BiNb7O12 (Im-3) was studied in ML-DFT (r2SCAN), where its states at Fermi level with spin-orbit coupling equals 0.22 per eV per atom.

CoNi9Al2 (P-1) was studied in ML-DFT (r2SCAN), where its states at Fermi level with spin-orbit coupling equals 0.8 per eV per atom.